Rough figures, taken from calculations and perturbed at random

[approximate HSE06] 4H-carborundum, defect pair of vanadium on the silicon site and chlorine on the carbon site: E_bind for (Cl_C–vanadium_Si)^{0} formed from Cl_C^{+} + vanadium_Si^{-} (energy cost of separating the pair) = 1.86 eV
[approximate HSE06] α-quartz SiO2 in P3221, F on O's site next to Ge on Si's site: energy gain upon F_O(-1) + Ge_Si(0) → F_O–Ge_Si(-1) = 2.08 eV
[approximate HSE06] α-Al2O3 in R-3c, C at an O site next to an extra, interstitial Cu atom (remark: C_O–Cu_i(+8) may not be converged; C_O(+6) may not be converged; a level of C_O–Cu_i may be missing): binding energy of the pair in charge state +8 = -2.98 eV
[approximate HSE06] rock-salt MgO, 1NN complex of H at an interstitial site with H at an interstitial site: binding energy (positive if they attract) (H_i(-1) + H_i(+1) → H_i–H_i(0)) = 2.3 eV
[approximate HSE06] rhombohedral LaAlO3, single Ca atom replacing La paired with one Ca atom in place of a host La atom at nearest-neighbour distance: pair binding energy for a Fermi level at the conduction band's bottom = -0.02 eV
[approximate HSE06] baddeleyite-type HfO2, Lu on Hf's site next to Mg on Hf's site (remark: the host may rearrange around Lu_Hf–Mg_Hf(0); the host may rearrange around Mg_Hf(+1)): energy released by the reaction Lu_Hf(-1) + Mg_Hf(+1) → Lu_Hf–Mg_Hf(0) = 0.64 eV
[approximate HSE06] monoclinic ZrO2, Hf_Zr-Y_Zr complex: binding energy (positive if they attract) (between neutral defects) = -0.1 eV
[approximate HSE06] germanium, B atom occupying a Ge site next to Sn replacing a Ge atom: association energy for B_Ge(-1) + Sn_Ge(0) → B_Ge–Sn_Ge(-1) = 0.47 eV
[approximate HSE06] cubic Y2O3, Zr on the Y sublattice directly beside F occupying one O site: binding energy for E_F pinned at the conduction band's bottom = 0.07 eV
[approximate HSE06] rutile GeO2 in P42/mnm, 1NN complex of substitutional Al on the Ge site with a single As atom replacing Ge: charge-neutral pair binding energy = 4.09 eV
[approximate HSE06] beta-Ga2O3 in C2/m, interstitial Li beside Be replacing a Ga atom: reaction energy gain for Be_Ga(0) + Li_i(+1) → Be_Ga–Li_i(+1) = 0.63 eV
[approximate HSE06] hexagonal La2O3 in P-3m1, H_i-H_i complex: defect-pair binding energy for H_i(+1) + H_i(+1) → H_i–H_i(+2) = 0 eV
[approximate HSE06] wurtzite BeO in P63mc, single F atom replacing O directly beside Li on the Be sublattice: binding energy of the pair in charge state 0 = 1.25 eV
[approximate HSE06] bulk 2H-WSe2, nitrogen substituting for selenium paired with a missing selenium atom: stabilization energy of the pair in N_Se(-1) + v_Se(0) → N_Se–v_Se(-1) = 0.26 eV
[approximate HSE06] zinc-blende InP, Se on P's site next to Sn on In's site: neutral complex dissociation energy = -0.22 eV
[approximate HSE06] HfZrO4 in Pc, Sr on Hf's site next to Ti on Hf's site, an ordered alloy: energy released by the reaction Sr_Hf(-2) + Ti_Hf(-2) → Sr_Hf–Ti_Hf(-4) = -0.9 eV